Approximate values from a learned model (not calculations).

We ran ML-r2SCAN on PtSm6Ge2O9 (space group P2/m, monoclinic) and found that its zero point energy is 50.6 meV/atom.